Calculated results with some random noise added

approximate HSE06 run on monoclinic HfO2, La at a Hf site beside C substituting for O finished: ε(+3/+2) above the valence band maximum = 2.85 eV
approximate HSE06 run on cubic diamond (C), complex of magnesium replacing a carbon atom and interstitial carbon (remark: Mg_C–C_i(+1) has rearranged away from the named sites) finished: transition level for +1/-1 relative to the VBM = 2.89 eV